formula; symmetry; method; reflectance (450 nm) [%]
As2 Dy1 P3; P21/m, No. 11; ML-DFT-r2SCAN; 44